# Surrogate-model predictions for materials that may not exist

| compound | space group | method | electron mass (in the ab plane) [m_e] |
|---|---|---|---|
| KSc(SeO4)2 | P-3m1 | ML-DFT (r2SCAN) | 0.70 |
| BiSr4Se2Br | I4/mmm | ML-r2SCAN+rVV10 | 0.35 |
| NbAlO4 | I-4 | ML-r2SCAN+rVV10 | 2.09 |
| Ag3NaK2F12 | R-3 | ML-r2SCAN+U | 16.0 |
| YLaLi2F8 | I-4m2 | ML-DFT (r2SCAN) | 40 |
| AlGaZnTe4 | I-4 | ML-r2SCAN+rVV10 | 0.39 |
| BiMg2Sm2K3Te9 | P4/nbm | ML-r2SCAN+rVV10 | 0.41 |
| VInAt6 | P-31m | ML-r2SCAN+rVV10 | 2.79 |
| Na3HoHf2O7 | P63/mcm | ML-DFT (r2SCAN) | 0.60 |
| Cs2Ac2Hf3O10 | I4/mmm | ML-DFT (r2SCAN) | 0.42 |
| Ti3MgSr2O9 | P4/mmm | ML-DFT (r2SCAN) | 0.61 |
| Hg3ZrNb4O15 | P4bm | ML-DFT (r2SCAN) | 0.56 |
| BiCsTeS | R3m | ML-r2SCAN+rVV10 | 0.169 |
| MgLaCsBr6 | P-31c | ML-r2SCAN+rVV10 | 33 |
| BaP2O6 | P63/mcm | ML-DFT (r2SCAN) | 0.58 |
| La6VGe2S14 | P3 | ML-DFT (r2SCAN) | 2.55 |